K impurity in Ru at T = 900 K
functional: ML-DFT (r2SCAN)
grain boundary segregation free energy: -1.68 eV